Provenance: each value below was estimated by a machine-learned model emulating the named method, and none was calculated or measured. Some random noise has been added.

The estimated HSE06 prediction for the neutral-pair binding energy of F on the N sublattice as a nearest neighbour of one Fe atom in an interstitial position in BN (F-43m) is 2.3 eV.
Note that the estimated HSE06 neutral-pair binding energy (positive when the pair is more stable than its separate neutral parts) for polar orthorhombic HfO2 containing As substituting for Hf and the B-on-Hf substitution as nearest neighbours is 3.95 eV.
The defect-defect binding energy for the first-neighbour pair formed by Co on the Ga sublattice and one Zr atom in an interstitial position in GaSb (F-43m) (remark: all defects neutral), according to estimated HSE06, is 1.7 eV.
For a complex of W occupying one Ca site and Bi at a site normally held by F at nearest-neighbour separation in CaF2 (Fm-3m), we find the estimated HSE06 complex binding energy (sum of the two neutral formation energies minus that of the neutral pair) to be 6.3 eV.
In the estimated HSE06 description of S occupying one O site in the first coordination shell of one Hf atom in an interstitial position in monoclinic ZrO2, the defect binding energy (pair and separate parts all uncharged, positive means bound) is about 0.5 eV.
Evaluating the pair binding strength (energy by which the neutral pair lies below its separate neutral constituents) for a defect pair in zinc-blende ZnS with Ta occupying one Zn site next to Au at an interstitial site with estimated HSE06 gives 2.4 eV.
The estimated HSE06 value of the defect-pair binding energy (all species neutral, positive for attraction) for interstitial Na with the Ca-on-Cu substitution as its nearest neighbour in Cu2O (Pn-3m) is about 1.13 eV.
Applied to one Nb atom in an interstitial position next to a single Te atom replacing O in HfSiO4 (I41/amd) (remark: all defects neutral), estimated HSE06 gives the pair binding energy as 0.9 eV.
Within estimated HSE06, the pair binding strength (energy by which the neutral pair lies below its separate neutral constituents) for a pair of adjacent defects in crystalline InGaZnO4, with Ga and Zn ordered in rows comprising Ta at an interstitial site and the Ta_i defect comes to -0.4 eV.
If estimated HSE06 is used for the Ge-on-W substitution and a single S adatom on neighbouring sites in monolayer WSe2, the resulting neutral-pair binding energy is about 0.16 eV.
In this work, the binding energy for the Pt-on-W substitution and Be at a site normally held by W in adjacent positions in the bulk 2H-WSe2 lattice (remark: all defects neutral) at the estimated HSE06 level is 1.0 eV.
[estimated HSE06] The pairwise binding energy for one W atom in place of a host Si atom in the first coordination shell of the O monovacancy in Si2N2O (remark: all defects neutral) is 3.03 eV.
For one Hf atom in place of a host W atom and C on the S sublattice side by side in monolayer WS2, the estimated HSE06 pair binding strength (energy by which the neutral pair lies below its separate neutral constituents) is 1.07 eV.
Property: pairing energy (isolated neutral defects minus neutral pair, positive if bound); system: a single C interstitial next to Ti at an interstitial site in MgO; estimated HSE06 value: 6.6 eV.
